Surrogate-model predictions

Compound & Method & Remark & Work of separation W$_{sep}$ [J/m^2] \\
\hline
BaAg$_5$(0001)/SrSn(001) stack & ML-r²SCAN+rVV10 & - & 1.3 \\
CuS$_2$(100)/SrS(100) stack & ML-r²SCAN+rVV10 & this method failed a lab check: work of separation & 0.6 \\
Fm-3m Al(111) on F-43m ErAuSn(110) & ML-r²SCAN+rVV10 & this method failed a lab check: work of separation & 2 \\
Pnma Ru2Si(010) on Pna21 CdP2(110) & ML-r²SCAN+rVV10 & this method failed a lab check: work of separation & 2.1 \\
Fm-3m VN(100) on R-3m PtTe(0001) & ML-r²SCAN+rVV10 & - & 0.9 \\
fcc Co(110)/RbTbSe$_2$(10$\bar{1}$4) stack & ML-r²SCAN+rVV10 & this method failed a lab check: work of separation & 1.2 \\
Fm-3m K2Se(111) on P-3m1 TiS2(0001) & ML-r²SCAN+rVV10 & - & 0.4 \\
Nb$_5$Si$_3$(100)/Ni$_3$Si(100) stack & ML-r²SCAN+rVV10 & - & 5 \\
HfPdSn(100)/KCl(100) stack & ML-r²SCAN+rVV10 & - & 0.7 \\
Bi(01$\bar{1}$2)/Ac(111) stack & ML-r²SCAN+rVV10 & - & 1.8 \\
Fm-3m PrH2(111) on Fm-3m Tl2PtCl6(110) & ML-r²SCAN+rVV10 & this method failed a lab check: work of separation & 1.6 \\
In(001)/cubic GaN(111)A stack & ML-r²SCAN+rVV10 & this method failed a lab check: work of separation & 2.2 \\
PtSe$_2$(0001)/Ti$_2$O(10$\bar{1}$0) stack & ML-r²SCAN+rVV10 & - & 3 \\
Ti$_3$AlC$_2$(0001)/SrF$_2$(111) stack & ML-r²SCAN+rVV10 & this method failed a lab check: work of separation & 0.9 \\
Ru(0001)/PtTe$_2$(0001) stack & ML-r²SCAN+rVV10 & - & 2.1 \\
Rb$_2$ZnCl$_4$(010)/ScNbO$_4$(110) stack & ML-r²SCAN+rVV10 & - & 0.5 \\
LuIr$_2$(100)/TiSe(10$\bar{1}$0) stack & ML-r²SCAN+rVV10 & - & 2.8 \\
Pm-3n W(100) on Cmc21 Si2N2O(110) & ML-r²SCAN+rVV10 & this method failed a lab check: work of separation & 3.2 \\
P63/mmc ZrNi3(0001) on Pm-3m PrB6(111) & ML-r²SCAN+rVV10 & - & 2.8 \\
NbSe$_2$(0001)/Li$_2$Se(111) stack & ML-r²SCAN+rVV10 & this method failed a lab check: work of separation & 0.4 \\
ErMg(111)/Ni$_2$Ge(001) stack & ML-r²SCAN+rVV10 & - & 3.7 \\
ZrMo$_2$(110)/VN(100) stack & ML-r²SCAN+rVV10 & - & 3.3 \\
Pm-3m SrTl(110) on P63/mmc InSe(0001) & ML-r²SCAN+rVV10 & this method failed a lab check: work of separation & 0.7 \\
Fm-3m ScS(100) on R-3m KErS2(10-14) & ML-r²SCAN+rVV10 & this method failed a lab check: work of separation & 0.7 \\
LiBr(110)/TbNiSb(110) stack & ML-r²SCAN+rVV10 & - & 0.7 \\
Pt$_2$Si(101)/AlTi$_4$N$_3$(0001) stack & ML-r²SCAN+rVV10 & - & 4.5 \\
Pd$_4$Se(001)/HoS(100) stack & ML-r²SCAN+rVV10 & - & 2.7 \\
InP(110)/LaYO$_3$(100) stack & ML-r²SCAN+rVV10 & - & 1.4 \\
P63/mmc Nb2GaC(0001) on R-3m AgScO2(01-12) & ML-r²SCAN+rVV10 & this method failed a lab check: work of separation & 2.7 \\
CsCl(100)/YCuS$_2$(100) stack & ML-r²SCAN+rVV10 & - & 0.8 \\
Bi$_2$Ir$_2$O$_7$(100)/TeO$_2$(100) stack & ML-r²SCAN+rVV10 & this method failed a lab check: work of separation & 0.8 \\
NbP(103)/TaO$_2$(110) stack & ML-r²SCAN+rVV10 & - & 1.3 \\